formula & method & unrelaxed work of separation [J/m²] \\
\hline
single-layer InSe on a RuAl(110) electrode & ML-r2SCAN+rVV10 & 2.5 \\
single-layer MoSSe (S side down) on a Sb(011̄2) electrode & ML-r2SCAN+rVV10 & 0.4 \\
single-layer PtS₂ on a 1T-TaS₂ electrode & ML-r2SCAN+rVV10 & 0.3 \\
single-layer SnS on a Ni(111) electrode & ML-r2SCAN+rVV10 & 1.7 \\